Values estimated by a neural network for possibly hypothetical materials

Within ML-r2SCAN and r2SCAN+rVV10, orthorhombic Al1 Ga1 Se3 (No. 62) is found to have an electronic permittivity of 6.0.